Estimates for ideal, clean interfaces

Os(0001) on top of MoSi-terminated A15-structured Mo<sub>3</sub>Si(001) | ML-r²SCAN+rVV10 (remark: this method has passed no lab check, and failed one on pairs that react) | interfacial work of separation 4.9 J/m²
cubic Al(111) deposited on orthorhombic BaPdS<sub>2</sub>(110) | ML-r²SCAN+rVV10 (remark: this method failed a lab check: work of separation) | interfacial work of separation 0.7 J/m²
tetragonal Ag<sub>2</sub>BaGeS<sub>4</sub>(001) deposited on tetragonal HfGeO<sub>4</sub>(001) | ML-r²SCAN+rVV10 | interfacial work of separation 0.5 J/m²
P-6m2 MoC(11-20) on Pm-3m SrZrO3(100) | ML-r²SCAN+rVV10 (remark: this method failed a lab check: work of separation) | interfacial work of separation 1.8 J/m²
hexagonal BaAg<sub>5</sub>(10-10) deposited on orthorhombic CuSe<sub>2</sub>(010) | ML-r²SCAN+rVV10 | interfacial work of separation 1.6 J/m²
rhombohedral RbYS<sub>2</sub>(10-14) deposited on orthorhombic SnS(100) | ML-r²SCAN+rVV10 | interfacial work of separation 0.4 J/m²
orthorhombic HfSi<sub>2</sub>(010) deposited on tetragonal CaHBr(001) | ML-r²SCAN+rVV10 (remark: this method failed a lab check: work of separation) | interfacial work of separation 0.2 J/m²
tetragonal TaAs(001) deposited on trigonal BaMg<sub>2</sub>Bi<sub>2</sub>(10-11) | ML-r²SCAN+rVV10 (remark: this method failed a lab check: work of separation) | interfacial work of separation 1.6 J/m²
hexagonal Nb<sub>2</sub>AlC(0001) deposited on rhombohedral Ba<sub>3</sub>V<sub>2</sub>O<sub>8</sub>(0001) | ML-r²SCAN+rVV10 (remark: this method failed a lab check: work of separation) | interfacial work of separation 0.4 J/m²
tetragonal In(110) deposited on rhombohedral KPrO<sub>2</sub>(10-14) | ML-r²SCAN+rVV10 (remark: this method failed a lab check: work of separation) | interfacial work of separation 0.6 J/m²
Al<sub>3</sub>Sc(111) on top of B-terminated aluminium diboride-structured MgB<sub>2</sub>(10−14) | ML-r²SCAN+rVV10 (remark: this method has passed no lab check, and failed one on pairs that react) | interfacial work of separation 1.9 J/m²
orthorhombic Pd<sub>3</sub>S(001) deposited on tetragonal Ni<sub>3</sub>P(100) | ML-r²SCAN+rVV10 | interfacial work of separation 2.9 J/m²
hexagonal WN(0001) deposited on hexagonal CdSe(10-10) | ML-r²SCAN+rVV10 (remark: this method failed a lab check: work of separation) | interfacial work of separation 2 J/m²
Ir(001) on top of orthorhombic perovskite-structured NaTaO<sub>3</sub>(120) | ML-r²SCAN+rVV10 (remark: this method failed a lab check: a work of adhesion's change between two substrates) | interfacial work of separation 1.3 J/m²
hexagonal WN(10-10) deposited on cubic RuAl(111) | ML-r²SCAN+rVV10 | interfacial work of separation 3.3 J/m²
cubic Cr(100) deposited on hexagonal Co(10-11) | ML-r²SCAN+rVV10 | interfacial work of separation 4.3 J/m²
Fm-3m RbCl(100) on I4/mmm Ba2ZrO4(001) | ML-r²SCAN+rVV10 | interfacial work of separation 0.3 J/m²
rhombohedral Y<sub>2</sub>C(0001) deposited on tetragonal In(110) | ML-r²SCAN+rVV10 | interfacial work of separation 2.2 J/m²
rhombohedral Ti<sub>5</sub>Al<sub>2</sub>C<sub>3</sub>(0001) deposited on hexagonal Zn(0001) | ML-r²SCAN+rVV10 | interfacial work of separation 3.1 J/m²
tetragonal PdHg(110) deposited on cubic TaRuSb(110) | ML-r²SCAN+rVV10 (remark: this method failed a lab check: work of separation) | interfacial work of separation 2.4 J/m²
rhombohedral AlF<sub>3</sub>(0001) deposited on orthorhombic BaGeO<sub>3</sub>(001) | ML-r²SCAN+rVV10 | interfacial work of separation 0.5 J/m²
V(110) on top of anti-anatase-structured Mo<sub>2</sub>N(101) | ML-r²SCAN+rVV10 (remark: this method has passed no lab check, and failed one on pairs that react) | interfacial work of separation 5.7 J/m²
P63/mmc Ho(10-10) on P63/mmc Zr2N2S(0001) | ML-r²SCAN+rVV10 (remark: this method failed a lab check: work of separation) | interfacial work of separation 3 J/m²
P63/mmc Os(0001) on I4/mmm Th2N2Te(103) | ML-r²SCAN+rVV10 (remark: this method failed a lab check: work of separation) | interfacial work of separation 2.1 J/m²